Approximate values: calculated results with some random noise added.

System: Mn migration by the vacancy mechanism in TaC (Fm-3m, rock-salt, on Ta's site, paired with a vacancy of Ta) (remark: The lowest form has the vacancy as far from the guest as the definition allows, so they may repel, and be kept together only by the definition); functional: approximate DFT-r2SCAN; highest transition state energy for dopant hopping: about 2.78 eV.
Next is F on O's site next to a vacancy of Ti in anatase TiO2 (I41/amd), where approximate DFT-r2SCAN puts the lowest total energy found for defects 3.87 Å apart minus that of the nearest pair in the -3 charge state at 0.55 eV.
Approximate HSE06 + spin-orbit coupling valence band offset Ev(Al0.0625Ga0.9375Sb) − Ev(AlP0.125Sb0.875) for the Ga0.9375Al0.0625Sb–AlSb0.875P0.125 heterointerface, (001) orientation, at the in-plane lattice constant of Al0.0625Ga0.9375Sb: about 0.3 eV.
The charge-state transition level (-2/-1) referenced to the VBM obtained with approximate PBE0 for a complex of an oxygen monovacancy and substitutional tantalum on the hafnium site (V_O–Ta_Hf) in HfZrO4 (Pc, chemically ordered alloy) is 5.2 eV.
[approximate r2SCAN (Ansatz, on VASP's structure, k points: 4, spin orbit: False)] The E_seg relative to the bulk for the Si/amorphous Pt0.50Si0.50 interface (sample 2) with Sb in place of Si at site 1 of layer 1 (neighboring atoms: 2 Pt and 2 Si) is -0.76 eV.
